Formula; Space group; Functional; Absorption cross section per unit volume of a small sphere in water from 700 to 1350 nm [μm²/μm³]
La5Pr2Y3Mg5Sn10; I-4m2; ML-r2SCAN; 4.84
Ba3Ru4Co4; I-43m; ML-r2SCAN; 4.11
Sr2Rh4CSn3; P-4m2; ML-r2SCAN; 6.31
BaCuAgBiSb; P4/nmm; ML-r²SCAN+rVV10; 11.0
La2Cu2Ge3; C2/m; ML-r2SCAN; 4.86
Gd2Y2TiGaRh4; Imm2; ML-r2SCAN; 5.39
Ba2Pt6V; P-3m1; ML-r2SCAN; 4.40
LaZrS2; R-3m; ML-r2SCAN; 5.18
Ba8CaLa7Rh8; R-3m; ML-r²SCAN+rVV10; 7.65
YTaPbB3; P-6m2; ML-r2SCAN; 5.24
Nb2RuIr; P4/mmm; ML-r2SCAN; 5.54
Nb2VAu2; I4/mmm; ML-r2SCAN; 4.24